ML-r²SCAN+rVV10 with HSE06 band edges predicts that the Ti_Cs defect in cesium copper titanium sulfide (CsCu3TiS4) (P2_1/m) (optimal growth conditions for forming the defect) (remark: further charges may be stable) has a formation energy with the Fermi level at midgap of 3.12 eV.
ML-r²SCAN with HSE06 band edges gives the N_Se defect in cesium plutonium tin selenide (CsPuSnSe3) (P2_1/m) (optimal growth conditions for forming the defect) (remark: further charges may be stable) a formation energy with the Fermi level at midgap of 1.78 eV.
an ML model of the study of a defect (r²SCAN, against HSE06's band edges) predicts that Zn on Al's site in Al4C2SeS (I-4) (remark: further charges may be stable) has a defect formation energy (DFE) with E_F at the center of the band gap, under defect-favoring growth conditions of 2.16 eV.
ML-r²SCAN with HSE06 band edges predicts that the La_Ge defect in Sr2GeO3 (Pbca) (optimal growth conditions for forming the defect) (remark: further charges may be stable) has a formation energy with the Fermi level at midgap of 2.22 eV.
an ML model of the study of a defect (r²SCAN+rVV10, against HSE06's band edges) predicts that the H_i defect in indium gallium aluminum antimonide (In2Ga7AlSb10) (P1) (remark: further charges may be stable) has a defect formation energy (DFE) with E_F at the center of the band gap, under defect-favoring growth conditions of 1.82 eV.
ML-r²SCAN with HSE06 band edges gives the Ba_Rb defect in rubidium strontium lead sulfide (Rb2SrPb2S4) (C2) (optimal growth conditions for forming the defect) (remark: further charges may be stable) a formation energy with the Fermi level at midgap of 0.06 eV.
ML-r²SCAN with HSE06 band edges gives Ge on Sn's site in Ta2RuPtSn2 (I-42d) (in the growth that favours it most) (remark: further charges may be stable) a formation energy with the Fermi level at midgap of 0.31 eV.
ML-r²SCAN+rVV10 with HSE06 band edges gives the Sb_i defect in indium aluminum antimonide (InAl3Sb4) (P-43m) (optimal growth conditions for forming the defect) (remark: further charges may be stable) a formation energy with the Fermi level at midgap of 3.18 eV.
ML-r²SCAN+rVV10 with HSE06 band edges predicts that the Sb_In defect in indium aluminum antimonide (InAlSb2) (R3m) (optimal growth conditions for forming the defect) (remark: further charges may be stable) has a formation energy with the Fermi level at midgap of 1.45 eV.
ML-r²SCAN with HSE06 band edges predicts that La on In's site in Sc3InS6 (R3) (in the growth that favours it most) (remark: further charges may be stable) has a formation energy with the Fermi level at midgap of 0.78 eV.
ML-r²SCAN with HSE06 band edges gives O on Se's site in MgSe2 (Pa-3) (in the growth that favours it most) (remark: further charges may be stable) a formation energy with the Fermi level at midgap of 2.23 eV.
ML-r²SCAN with HSE06 band edges predicts that the V_Ga defect in silver cadmium gallium sulfide (AgCd2GaS4) (I-42m) (optimal growth conditions for forming the defect) (remark: further charges may be stable) has a formation energy with the Fermi level at midgap of 2.62 eV.
ML-r²SCAN with HSE06 band edges predicts that Rh on Al's site in Cu2InAlS4 (I-4) (in the growth that favours it most) (remark: further charges may be stable) has a formation energy with the Fermi level at midgap of 1.08 eV.
ML-r²SCAN with HSE06 band edges gives the V_Si defect in K4Si5O12 (I-4) (optimal growth conditions for forming the defect) (remark: further charges may be stable) a formation energy with the Fermi level at midgap of 4.84 eV.
ML-r²SCAN with HSE06 band edges gives the As_S defect in Y2O2S (P-3m1) (optimal growth conditions for forming the defect) (remark: further charges may be stable) a formation energy with the Fermi level at midgap of 0.86 eV.
an ML model of the study of a defect (r²SCAN, against HSE06's band edges) gives the C_i defect in Cd2Ge2AsP3 (C2) (remark: further charges may be stable) a defect formation energy (DFE) with E_F at the center of the band gap, under defect-favoring growth conditions of 3.98 eV.
ML-r²SCAN with HSE06 band edges predicts that As on Si's site in CrSi2 (P6222) (in the growth that favours it most) (remark: further charges may be stable) has a formation energy with the Fermi level at midgap of 1.89 eV.
an ML model of the study of a defect (r²SCAN, against HSE06's band edges) gives Mg on In's site in InAs (P63mc) (remark: further charges may be stable) a defect formation energy (DFE) with E_F at the center of the band gap, under defect-favoring growth conditions of 0.52 eV.
ML-r²SCAN with HSE06 band edges predicts that the Li_Cd defect in cadmium vanadium oxide (CdV2O6) (C2/m) (optimal growth conditions for forming the defect) (remark: further charges may be stable) has a formation energy with the Fermi level at midgap of 0.73 eV.
an ML model of the study of a defect (r²SCAN, against HSE06's band edges) gives the Ag_i defect in GaCN2 (I-42d) (remark: further charges may be stable) a defect formation energy (DFE) with E_F at the center of the band gap, under defect-favoring growth conditions of 2.01 eV.
ML-r²SCAN with HSE06 band edges gives the N_O defect in lutetium niobium oxide (LuNbO4) (I4_1/a) (optimal growth conditions for forming the defect) (remark: further charges may be stable) a formation energy with the Fermi level at midgap of 1.85 eV.
ML-r²SCAN with HSE06 band edges predicts that Au vacancy in Au3VSe4 (P-43m) (in the growth that favours it most) (remark: further charges may be stable) has a formation energy with the Fermi level at midgap of -0.16 eV.
an ML model of the study of a defect (r²SCAN, against HSE06's band edges) gives the Pd_Si defect in CdMgSi2P4 (I-4) (remark: further charges may be stable) a defect formation energy (DFE) with E_F at the center of the band gap, under defect-favoring growth conditions of 2.56 eV.
ML-r²SCAN with HSE06 band edges gives the Ta_i defect in TaCO4 (P2_1/c) (optimal growth conditions for forming the defect) (remark: further charges may be stable) a formation energy with the Fermi level at midgap of 1.78 eV.